Rough figures, taken from calculations and perturbed at random

Formula, Space group, Case, Theory, Remark, Result
orthorhombic YF3, Pnma, "gallium interstitial migration, q = +3", approximate hybrid DFT (HSE06), -, Em along [0 1 0] 2.12 eV
GeO2, P3121, "C migration by the vacancy mechanism, α-quartz, on O's site, paired with a vacancy of O, charge 0, unpaired electrons: 2", approximate DFT (r2SCAN), -, Em (3D) 2.55 eV
wurtzite GaN, P63mc, "gallium-vacancy-assisted migration of gallium-site zirconium, q = -2", approximate hybrid DFT (HSE06), -, Em (3D) 2.69 eV
ZnTe, F-43m, "Li migration by the vacancy mechanism, zinc-blende, on Zn's site, paired with a vacancy of Zn, charge -3", approximate DFT (r2SCAN), "The guest and the vacancy have formal charges of one sign, so they may repel, and be kept together only by the definition", Em (3D) 1.25 eV
β-Si3N4, P63/m, "boron interstitial migration, q = -1", approximate DFT (r2SCAN), -, Em along [0 0 1] 0.84 eV
cuprite Cu2O, Pn-3m, "cobalt interstitial migration, q = +1, unpaired electrons: 2", approximate hybrid DFT (HSE06), "The search reached its limit of time before it had tried every likely hop, so a lower path is likelier than usual", Em (3D) 0.49 eV
CaF2, Fm-3m, "Cl migration by the interstitial mechanism, fluorite-type, charge +1", approximate hybrid DFT (HSE06), -, Em (3D) 1.44 eV
3C-SiC, F-43m, "bromine interstitial migration, q = -1", approximate DFT (r2SCAN), "The final single points moved r2SCAN's barrier by -0.14 eV, so it depends on the k-points, or on which electronic state a run finds", Em (3D) 1.59 eV
Ta, Im-3m, "Ag migration by the vacancy mechanism, bcc, on Ta's site, paired with a vacancy of Ta", approximate DFT (r2SCAN), -, Em (3D) 1.07 eV
bixbyite In2O3, Ia-3, "gold interstitial migration, q = +3", approximate DFT (r2SCAN), -, Em (3D) 1.2 eV
TiO2, I41/amd, "Sn migration by the interstitial mechanism, anatase, charge +4", approximate hybrid DFT (HSE06), "In r2SCAN a form with the displaced host atom further from the guest, or the host further rearranged, lies up to 0.2 eV below the lowest compact form", Em (3D) 2.16 eV
zinc-blende ZnSe, F-43m, "zirconium interstitial migration, q = +2, unpaired electrons: 2", approximate DFT (r2SCAN), "The search reached its limit of time before it had tried every likely hop, so a lower path is likelier than usual; If the spin changes on the way, to 0 unpaired electrons, the barrier in r2SCAN could be as low as 0.74 eV; If the spin changes on the way, to 0 unpaired electrons, the barrier in HSE06 could be as low as 0.90 eV", Em (3D) 1.76 eV
tetragonal SnO, P4/nmm, "tantalum interstitial migration, q = +2, unpaired electrons: 1", approximate DFT (r2SCAN), "r2SCAN's barrier changed by +0.33 eV from the smaller supercell to the larger, so it may not be converged in the cell's size; In r2SCAN a form with the displaced host atom further from the guest, or the host further rearranged, lies up to 0.5 eV below the lowest compact form", energy barrier for migration within the (0 0 1) plane 1.69 eV
θ-Al2O3, C2/m, "arsenic interstitial migration, q = -1", approximate DFT (r2SCAN), -, Em along [0 1 0] 0.61 eV
zinc-blende GaP, F-43m, "silicon interstitial migration, q = 0", approximate DFT (r2SCAN), -, Em (3D) 1.42 eV
YOF, R-3m, "La migration by the vacancy mechanism, rhombohedral, on Y's site, paired with a vacancy of Y, charge -3", approximate hybrid DFT (HSE06), -, energy barrier for migration within the (0 0 1) plane 3.59 eV